Machine-learning estimates, not calculations

[ML-estimated r²SCAN] wurtzite aluminum nitride [P63mc, #186], nickel hopping between interstitial positions, q=+1: migration barrier = 1.06 eV
[ML-r²SCAN] rhombohedral lithium tantalate [R3c, #161], iron hopping between interstitial positions, q=0: migration barrier = 0.74 eV
[estimated HSE] zinc-blende boron arsenide [F-43m, #216], diffusion of boron-site cadmium via boron vacancies, q=-4: migration barrier = 4.01 eV
[estimated r²SCAN] CaF2 [Fm-3m], As migration by the interstitial mechanism, fluorite-type, charge -1: migration barrier = 0.73 eV
[ML-r²SCAN] diamond-cubic carbon [Fd-3m, #227], gold hopping between interstitial positions, q=0: migration barrier = 4.69 eV
[ML-estimated r²SCAN] MgO [Fm-3m], Ge migration by the interstitial mechanism, rock-salt, charge +4: migration barrier = 2.54 eV
[ML-estimated r²SCAN] ordered zinc-blende GeSi [F-43m, #216], boron hopping between interstitial positions, q=+3: migration barrier = 0.61 eV
[estimated r²SCAN] polar orthorhombic hafnium oxide [Pca21, #29], diffusion of oxygen-site sulfur via oxygen vacancies, q=-2: migration barrier = 3.22 eV
[surrogate HSE] tetragonal strontium titanate [I4/mcm, #140], zinc hopping between interstitial positions, q=0: migration barrier = 1.15 eV
[surrogate r²SCAN] rock-salt titanium carbide [Fm-3m, #225], diffusion of titanium-site rhenium via titanium vacancies: migration barrier = 5.31 eV
[ML-r²SCAN] rutile titanium dioxide [P42/mnm, #136], palladium hopping between interstitial positions, q=0: migration barrier = 0.64 eV
[surrogate r²SCAN] 3C-silicon carbide [F-43m, #216], diffusion of silicon-site sulfur via silicon vacancies, q=+2: migration barrier = 6.15 eV